To the reader: each result here is what a machine-learned model estimates the named functional would give, not a calculation or measurement. Some random noise has been added.

Within the ML-HSE06 approximation, the total vacancy-dopant binding energy for a vacant site bordered by three Si and one C in substitutional positions in diamond-cubic Ge (Fd-3m) (remark: all defects neutral) takes the value -0.22 eV.
For the Ba_Si-F_O associate in alpha-quartz SiO2 (P3_221), the ML-HSE06 association energy (energy cost of separating the pair) for neutral pair from neutral constituents is 7.2 eV.
For reference, the ML-HSE06 binding energy (positive if they attract) (between neutral defects) for the H–Ta complex (Hᵢ–Taᵢ) in zinc blende SiGe (long-range-ordered alloy) is about 1.6 eV.
As for S substituting for Si placed at the Ni3Ge-on-Si(110) interface (remark: an idealized interface), the interfacial dopant segregation energy with ML-r2SCAN comes out at about -2.23 eV.
For the Cu(001)/MoSi2(001) junction incorporating 2.0e14 H atoms per square centimetre (remark: not checked against measurements), the relaxed work of separation (cost per unit area of detaching the film, with the impurity on the more favourable face) expected from ML-r2SCAN is 2.50 J/m².
The entry for the Cu3Au(111)-on-tetragonal zirconia-type ZrO2(101) interface carrying F at an areal density of 5.9 nm^-2 (remark: not checked against measurements) records the ML-r2SCAN interfacial work of separation as 1.09 J/m².
Turning to an extra Ru atom between lattice sites at the plane of contact between Cr3Si and SiGe(001) (remark: an idealized interface), the ML-r2SCAN dopant segregation energy (positive if the dopant prefers the semiconductor interior to every interface site) amounts to -2.8 eV.
For the interstitial binding energy (relative to the existing neutral cluster and a distant neutral interstitial, positive if bound) for diamond cubic silicon (Fd-3m) containing a single Ti interstitial attached to the dopant-decorated vacancy N3V, the ML-HSE06 value is about 1.5 eV.
The table lists the ML-HSE06 binding energy (positive if they attract) (between neutral defects) for a Si–Zn defect pair (Si_O–Zn_Zr) in baddeleyite (zirconium dioxide) as about 4.1 eV.
For Sb on the Si sublattice at the interface between amorphous Y0.6B0.4O1.5 and Si(001) (remark: an idealized interface; a learned potential made the glass), the segregation energy per dopant atom at the ML-r2SCAN level of theory is -0.4 eV.
Next is a vacancy of Ge next to interstitial Pt in diamond-cubic Ge (Fd-3m), where ML-HSE06 puts the binding energy (positive if they attract) (between neutral defects) at about 3.4 eV.
In the case of the Cr(110)/Y2O3(110) interface with 1.4e15 Al atoms per square centimetre (remark: not checked against measurements), the relaxed work of separation (impurity left on the energetically preferred surface) from ML-r2SCAN is 1.3 J/m².
Density functional theory with ML-r2SCAN puts the segregation energy per atom (most stable interface position minus a position inside the semiconductor) for Sn substituting for Ge at the boundary between Ge(001) and a film of VIr3 (remark: an idealized interface) at -0.3 eV.
